monoclinic C10H12N2O6S2 (P21/c, no. 14)
functional: ML-r²SCAN+rVV10
electron effective mass: 4.9 m_e